Values estimated by a neural network for known or invented materials

cubic TaMgZn2 in Fm-3m by ML-DFT-r2SCAN => resistivity at 300 K 13 μΩ cm